Estimates for ideal, clean interfaces

Formula, Theory, Remark, Ideal work of separation [J/m²]
orthorhombic NiGe(001)/orthorhombic Ca2Sn(100) interface, ML-estimated r2SCAN+rVV10, this method failed a lab check: work of separation, 1.52
fcc Cu(110)/tetragonal ZnSnP2(110) interface, ML-estimated r2SCAN+rVV10, this method failed a lab check: work of separation, 1.97